Estimated by a model fitted to DFT

When the F interstitial adjacent to the vanadium interstitial in gallium nitride is calculated with ML-predicted HSE06, the Eb (positive means attraction) for Fermi energy at mid-gap is 1.57 eV.

We ran ML-predicted HSE06 on B on Si's site next to Co on C's site in 4H-SiC and found that its neutral complex dissociation energy is 3.02 eV.

When a nearest-neighbor pair of a Ni_i interstitial and scandium on the hafnium site in monoclinic HfO2 is calculated with ML-HSE06, the fixed-charge binding energy for Sc_Hf(-1) + Ni_i(+1) → Sc_Hf–Ni_i(0) is 0.57 eV.

We ran ML-HSE06 on an iron atom at an interstitial site paired with an iron interstitial in silicon and found that its neutral-state association energy is 0.35 eV.